According to ML-HSE06 hybrid DFT, an Ir-for-O substitution in CsSm(CO₃)₂ (space group C2/c, No. 15) (remark: further charges may be stable; 4f levels left out) has a transition level above valence band (0/-1) of 3.71 eV.
According to ML-r2SCAN meta-GGA, a dilute Mo solute in W (space group Pm-3n) has a heat of solution from its element of 0.04 eV.